Task: estimate the ML-r2SCAN result for MgTa6Ti2MnNb2 (space group P-1).
Answer: bulk modulus 147 GPa

Task: estimate the ML-r2SCAN result for La5Al2 (space group Ibam, No. 72).
Answer: bulk modulus 36 GPa

Q: What does ML-DD-RSH-CAM give for H_{i} in BaCu2O2 (space group I41/amd, No. 141) (remark: further charges may be stable)?
A: The ε(+/0) − Ev is 2.4 eV.

Q: What does ML-HSE06 give for VW3C2 (space group Pc, No. 7)?
A: The predicted Eg is 0.0 eV.